Surrogate-model predictions for known or invented materials (not simulated directly)

1. Sc2Zn2Ge3 in C2/m, #12, Sc and Zn on each other's sites, charge: 0: ML-DFT (r2SCAN) energy to exchange two nearby atoms 1.71 eV
2. ScSbN in P3m1, #156, Sb and Sc on each other's sites, charge: 0: ML-DFT (r2SCAN) energy to exchange two nearby atoms 3.67 eV
3. Ru2Al3 in I4/mmm, #139, Al and Ru on each other's sites, charge: 0: ML-DFT (r2SCAN) energy to exchange two nearby atoms 2.72 eV
4. YNi2Ge in Pnma, Ni and Ge on each other's sites, charge: 0: ML-DFT (r2SCAN) energy to exchange two nearby atoms 1.51 eV